# Output of a DFT surrogate for real and hypothetical materials (not simulated directly)

With ML-r²SCAN with HSE06 band edges, we obtain for a Vac_W center in Cd3WN4 [No. 31] (remark: further charges may be stable) a (1−/0) defect level above the top of the valence band of 2.15 eV.
Calculations on a Va_K center in K2UV2ZnP2O15 [No. 160] with ML-r²SCAN with HSE06 band edges (remark: further charges may be stable) yield a (1−/0) defect level above the top of the valence band of 1.07 eV.
With ML-DD-RSH-CAM, we obtain for a Vac_Ag center in BaAg2SnS4 [No. 152] (remark: further charges may be stable) a (1−/0) defect level above the top of the valence band of 0.18 eV.
Calculations on a Cr_Ra center in RbRaAs [No. 62] with ML-HSE06 (remark: further charges may be stable) yield a (1−/0) defect level above the top of the valence band of 0.91 eV.
With ML-HSE06, we obtain for Co on Ge's site in Ba5Ge2N6 [P212121] (remark: further charges may be stable) a (1−/0) defect level above the top of the valence band of 1.25 eV.
With ML-HSE06, we obtain for a H_i center in CsNbB2O6 [No. 31] (remark: further charges may be stable) a (1−/0) defect level above the top of the valence band of 4.33 eV.
Calculations on a C_Zn center in ZnPtF6 [No. 182] with ML-HSE06 (remark: further charges may be stable) yield a (1−/0) defect level above the top of the valence band of 4.00 eV.
With ML-HSE06, we obtain for a Sn_Li center in LiAlSnS4 [No. 74] (remark: further charges may be stable) a (1−/0) defect level above the top of the valence band of 2.14 eV.
With ML-r²SCAN with HSE06 band edges, we obtain for a C_P center in CsSi3BP4 [No. 11] (remark: further charges may be stable) a (1−/0) defect level above the top of the valence band of 0.51 eV.
Calculations on a Li_Mg center in Mg3WO6 [No. 148] with ML-r²SCAN with HSE06 band edges (remark: further charges may be stable) yield a (1−/0) defect level above the top of the valence band of 1.41 eV.
Calculations on a F_Se center in Ca3Sb2Se8 [No. 14] with ML-r²SCAN+rVV10 with HSE06 band edges (remark: further charges may be stable) yield a (1−/0) defect level above the top of the valence band of 0.78 eV.
Calculations on Tm on Pt's site in BaPt2S3 [P41212] with ML-r²SCAN with HSE06 band edges (remark: further charges may be stable; 4f levels left out) yield a (1−/0) defect level above the top of the valence band of 1.89 eV.
With ML-HSE06, we obtain for a Ta_Sn center in BaSnO3 [No. 221] (remark: further charges may be stable) a (1−/0) defect level above the top of the valence band of 3.27 eV.
Calculations on Ni on Sn's site in Ta2RuPtSn2 [I-42d] with ML-r²SCAN with HSE06 band edges (remark: further charges may be stable) yield a (1−/0) defect level above the top of the valence band of 0.60 eV.
Calculations on a Vac_O center in Sc2ClO2F [No. 167] with ML-HSE06 (remark: further charges may be stable) yield a (1−/0) defect level above the top of the valence band of 5.50 eV.
Calculations on Sn on In's site in AgZnInTe3 [Cm] with ML-r²SCAN+rVV10 with HSE06 band edges (remark: further charges may be stable) yield a (1−/0) defect level above the top of the valence band of 0.90 eV.
Calculations on a Cu_Y center in YCuMgSe3 [No. 11] with ML-r²SCAN with HSE06 band edges (remark: further charges may be stable) yield a (1−/0) defect level above the top of the valence band of 0.23 eV.
Calculations on a Mg_La center in LaAlN2 [No. 166] with ML-r²SCAN with HSE06 band edges (remark: further charges may be stable) yield a (1−/0) defect level above the top of the valence band of 0.21 eV.
Calculations on a Vac_F center in LuF3 [No. 176] with ML-DD-RSH-CAM (remark: further charges may be stable) yield a (1−/0) defect level above the top of the valence band of 9.34 eV.
With ML-HSE06, we obtain for a Sc_Hf center in Sr2HfO4 [No. 55] (remark: further charges may be stable) a (1−/0) defect level above the top of the valence band of 0.83 eV.
With ML-r²SCAN with HSE06 band edges, we obtain for a Vac_P center in Be2Sn2Sb3P [No. 5] (remark: further charges may be stable) a (1−/0) defect level above the top of the valence band of 0.34 eV.
With ML-r²SCAN with HSE06 band edges, we obtain for a Li_Sr center in Sr4Nb2O9 [No. 176] (remark: further charges may be stable) a (1−/0) defect level above the top of the valence band of 1.34 eV.
With ML-r²SCAN with HSE06 band edges, we obtain for a N_O center in BiSc(BO3)2 [No. 148] (remark: further charges may be stable) a (1−/0) defect level above the top of the valence band of 1.58 eV.
With ML-HSE06, we obtain for a C_O center in Y3ScO6 [No. 36] (remark: further charges may be stable) a (1−/0) defect level above the top of the valence band of 2.92 eV.
Calculations on a Nb_i center in Mg2NbAl2N5 [No. 34] with ML-DD-RSH-CAM (remark: further charges may be stable) yield a (1−/0) defect level above the top of the valence band of 3.76 eV.
With ML-HSE06, we obtain for a H_i center in double perovskite La2ZnTiO6 (remark: further charges may be stable) a (1−/0) defect level above the top of the valence band of 4.10 eV.
With ML-DD-RSH-CAM, we obtain for a N_Te center in Al2Te5 [No. 12] (remark: further charges may be stable) a (1−/0) defect level above the top of the valence band of 0.07 eV.
Calculations on a S_Al center in Ag2AlBS4 [No. 82] with ML-HSE06 (remark: further charges may be stable) yield a (1−/0) defect level above the top of the valence band of 1.01 eV.
Calculations on a Ge_As center in CsAsSe2 [No. 61] with ML-HSE06 (remark: further charges may be stable) yield a (1−/0) defect level above the top of the valence band of 0.79 eV.
Calculations on F on S's site in TlIn5S8 [C2/m] with ML-r²SCAN with HSE06 band edges (remark: further charges may be stable) yield a (1−/0) defect level above the top of the valence band of 2.16 eV.
With ML-r²SCAN with HSE06 band edges, we obtain for a Cr_Sn center in Mg2SnGeP4 [No. 82] (remark: further charges may be stable) a (1−/0) defect level above the top of the valence band of 1.31 eV.
With ML-DD-RSH-CAM, we obtain for a S_Hg center in Zn10In3Cu5Hg5Au2S25 [No. 18] (remark: further charges may be stable) a (1−/0) defect level above the top of the valence band of 1.32 eV.